Calculated results with some random noise added

* 4H-SiC (space group P63mc), S on C's site next to vanadium (V, which isn't a vacancy) on Si's site: approximate HSE06 (2+/3+) defect level below the bottom of the conduction band 3.1 eV
* sapphire (Al$_{2}$O$_{3}$), Zr$_{\mathrm{Al}}$–Si$_{\mathrm{Al}}$ complex: approximate HSE06 (0/2+) defect level below the bottom of the conduction band 2.36 eV
* wurtzite GaN (space group P6$_{3}$mc), Sc$_{\mathrm{Ga}}$–Mn$_{\mathrm{Ga}}$ complex: approximate HSE06 (0/+) defect level below the bottom of the conduction band 1.93 eV
* HfSiO$_{4}$ (space group I4$_{1}$/amd), P$_{\mathrm{Si}}$–La$_{\mathrm{Hf}}$ complex: approximate HSE06 (remark: La_Hf–P_Si(-4) has rearranged away from the named sites; some electrons of La_Hf–P_Si(-4) may be the host's own; La_Hf–P_Si(-4) may not be converged) (4-/2-) defect level below the bottom of the conduction band 0.79 eV